LaRh$_2$ (110) [Fd-3m] on top of ZrO$_2$ (111) [Fm-3m] by ML-r2SCAN+rVV10 with HSE06 band edges (remark: this method failed a lab check) => electron injection barrier 1.26 eV
Be (0001) [P6$_3$/mmc] on top of RbTmO$_2$ (0001) [R-3m] by ML-r2SCAN+rVV10 with HSE06 band edges (remark: this method failed a lab check; 4f levels left out) => electron injection barrier 4.43 eV
I4/mmm Pt2Si(112) on Fm-3m CaO(100) by ML-r2SCAN+rVV10 with HSE06 band edges (remark: this method failed a lab check) => electron injection barrier 2.87 eV
TiN (100) [Fm-3m] on top of Ag$_3$AsSe$_3$ (11-20) [R3c] by ML-r2SCAN+rVV10 with HSE06 band edges (remark: this method failed a lab check) => electron injection barrier 0.47 eV
Cmcm ScGe(111) on Fd-3m Ge(111) by ML-r2SCAN+rVV10 with HSE06 band edges (remark: this method failed a lab check) => electron injection barrier 0.65 eV
IrGe (001) [Pnma] on top of Ba$_3$MgNb$_2$O$_9$ (01-11) [P-3m1] by ML-r2SCAN+rVV10 with HSE06 band edges (remark: this method failed a lab check) => electron injection barrier 0.72 eV
TaS$_2$ (0001) [P6$_3$/mmc] on top of Bi$_2$OS$_2$ (001) [P4/nmm] by ML-r2SCAN+rVV10 with HSE06 band edges (remark: this method failed a lab check) => electron injection barrier 0.76 eV
Yb$_3$Si$_5$ (10-10) [P-62m] on top of 4H SiC (10-10) by ML-r2SCAN+rVV10 with HSE06 band edges (remark: this method failed a lab check) => electron injection barrier 1.73 eV
TaSi$_2$ (0001) [P6$_4$22] on top of MoS$_2$ (0001) [P6$_3$/mmc] by ML-r2SCAN+rVV10 with HSE06 band edges (remark: this method failed a lab check) => electron injection barrier 0.47 eV
LaSe (100) [Fm-3m] on top of TiO$_2$ (101) [P4$_2$/mnm], lattice match 2 by ML-r2SCAN+rVV10 with HSE06 band edges (remark: this method failed a lab check) => electron injection barrier 0.39 eV
Zr (10-10) [P6$_3$/mmc] on top of RuAs$_2$ (101) [Pnnm] by ML-r2SCAN+rVV10 with HSE06 band edges (remark: this method failed a lab check) => electron injection barrier 0.44 eV
TbHg (111) [Pm-3m] on top of Y$_2$SiO$_5$ (20-1) [C2/c] by ML-r2SCAN+rVV10 with HSE06 band edges (remark: this method failed a lab check; 4f levels left out) => electron injection barrier 1.44 eV